Estimates, from a fitted model

compound | ML-estimated Debye temperature [kelvins]
COTe 140
Ni4Sn4.2Sb7.8 240
NbSe5 170
CoCrNiPV 440
MnNiSc 370
As5Pr2Sm3 290
AuCu4Tm 270
I4/mmm Co2NaP2 370
ruthenium dinitride (P42/mnm) 690
GeMn6S6 320
CrGe3Sc 330
P4/nmm Pd2Sc2Tb 200
Au2CaS2 160
P63/mmc BiFe 200
Ir0.68Ru0.32 460
Ge0.74Ga0.26 310
Au2B2Sm 280
Ba12H4InN18 230
Ni3OZn 340
Al4Ni2Sr 440
Ga9Ru3Tb2 330
CeGe3Mn 270
Mn2GeN 430
Ga2S3Si 250
Nb0.49Ti0.51Si2 670
AlNi3O10Sr4 410
Lu2S4Zn 270
CoGeMo 420
Li2PrSn 270
Ir2LaP2 300
F-43m AsZnZr 350
Eu5TiPd 140